Output of a DFT surrogate for materials that may not exist (not first-principles results)

ML-r2SCAN meta-GGA run on monoclinic Ba12Si6Zr5TiO36 (C2/m, No. 12) finished: rigidity modulus = 69 GPa